# Machine-learning estimates for known or invented materials (not simulated directly)

At the ML-r2SCAN+U+rVV10 level, C7H9NiNO7 (P-1) shows an elastic tensor component C13 of 23 GPa.
At the ML-DFT-r2SCAN level, Ca3In2Al (Cmmm) shows an abs. cross section per particle volume (small sphere in water, 400–700 nm) of 22 μm²/μm³.
At the ML-DFT-r2SCAN level, Bi3Rh (Cmmm) shows a bulk-to-shear modulus ratio of 3.3.
At the ML-DFT-r2SCAN level, Ba3Sb2S2 (C2/m) shows an elastic tensor component C12 of 24 GPa.